Please note that all values here are machine-learned estimates of the indicated method's results, not actual calculations or measurements. Some random noise has been added.

At the ML-predicted r²SCAN+rVV10 level, the relaxed work of separation (impurity left on the energetically preferred surface) for the TiAl(101)/olivine-structured BeAl2O4(101) stack with zirconium at 1/2 monolayer coverage between the layers (remark: this method failed a lab check: a work of adhesion's change between two substrates) is about 2.30 J/m².
Going by ML-predicted r²SCAN, the interfacial work of separation for an overlayer of Ru(0001) on Zr-terminated aluminium diboride-structured ZrB2(0001) with 0.38 ML of phosphorus at the buried interface (remark: not checked against measurements) should be about 3.02 J/m².
The short answer is that the ML-predicted r²SCAN+rVV10 interfacial work of separation (both surfaces relaxed, impurity retained by the one that binds it more strongly) for an overlayer of Ag(001) on cubic perovskite-structured SrMoO3(110) with 9.8e14 atoms/cm² of boron at the buried interface (remark: this method has passed no lab check, and failed one on pairs that react) is 2.0 J/m².
The predicted interfacial work of separation (both surfaces relaxed, impurity retained by the one that binds it more strongly) for V(110) on Hf-terminated orthorhombic perovskite-structured SrHfO3(101) with fluorine at a dose of 1.3e15 cm^-2 between them (remark: not checked against measurements), using ML-predicted r²SCAN, is 0.7 J/m².
